Properties predicted by machine learning for real and hypothetical materials (not first-principles results)

CuGaSnS4 (I-4) was studied in ML-DFT-r2SCAN, where its bulk modulus equals 45 GPa.
Mg3Ga6Fe2Sn2 (P-6c2) was studied in ML-DFT-r2SCAN, where its bulk modulus equals 68 GPa.